Approximate values from a learned model for possibly hypothetical materials

When amorphous Hf73Pb27 oxide is calculated with ML-DFT (r2SCAN) (remark: a learned potential made the glass), the static dielectric constant is 20.6.

We ran ML-DFT (r2SCAN) on amorphous In69Si22Ag9 oxide (remark: a learned potential made the glass) and found that its static dielectric constant is 13.5.

When amorphous La93Si7 oxide is calculated with ML-DFT (r2SCAN) (remark: a learned potential made the glass), the static dielectric constant is 25.6.

We ran ML-DFT (r2SCAN) on a-(Al2O3)0.695(TiO2)0.305 (remark: a learned potential made the glass) and found that its static dielectric constant is 11.2.

When a-(GeO2)0.907(B2O3)0.055(P2O5)0.038 is calculated with ML-DFT (r2SCAN) (remark: a learned potential made the glass), the static dielectric constant is 5.44.

We ran ML-DFT (r2SCAN) on a-(Al2O3)0.429(ZrO2)0.571 (remark: a learned potential made the glass) and found that its static dielectric constant is 14.6.

When amorphous Cu73Ge21Mg6 oxide is calculated with ML-DFT (r2SCAN) (remark: a learned potential made the glass), the static dielectric constant is 11.6.

When amorphous Zr61Mn23N16 at 2.215 g/cm³ is calculated with ML-DFT (r2SCAN) (remark: a learned potential made the glass), the static dielectric constant is 17.5.

We ran ML-DFT (r2SCAN) on a-(SiO2)0.396(PbO)0.374(ZnO)0.16(La2O3)0.07 (remark: a learned potential made the glass) and found that its static dielectric constant is 14.1.

We ran ML-DFT (r2SCAN) on amorphous Ti39Ge31Ta30 oxide (remark: a learned potential made the glass) and found that its static dielectric constant is 15.4.

We ran ML-DFT (r2SCAN) on amorphous Al59Te32Ta9 oxynitride with 13% N (remark: a learned potential made the glass) and found that its static dielectric constant is 12.7.

When amorphous In54Sn32Al14 oxide is calculated with ML-DFT (r2SCAN) (remark: a learned potential made the glass), the static dielectric constant is 14.8.

When amorphous Pb56La44 oxide is calculated with ML-DFT (r2SCAN) (remark: a learned potential made the glass), the static dielectric constant is 20.3.

When amorphous In38Ga36Sn26 oxide is calculated with ML-DFT (r2SCAN) (remark: a learned potential made the glass), the static dielectric constant is 14.3.

We ran ML-DFT (r2SCAN) on a-Ga16Sb25Te59 (at.%) (remark: a learned potential made the glass) and found that its static dielectric constant is 31.1.

When a-Al0.37Si0.29Sr0.17Zr0.17O0.76N0.59 is calculated with ML-DFT (r2SCAN) (remark: a learned potential made the glass), the static dielectric constant is 11.9.